Machine-learning estimates, not calculations

- HfGeO4(001)–Al3Sc(111) interface: ML-estimated r2SCAN+rVV10 (remark: this method failed a lab check: a work of adhesion's change between two substrates) work of separation 1.5 J/m²
- hexagonal Mg(10-11) on hexagonal Hf(10-11): ML-estimated r2SCAN+rVV10 work of separation 2.8 J/m²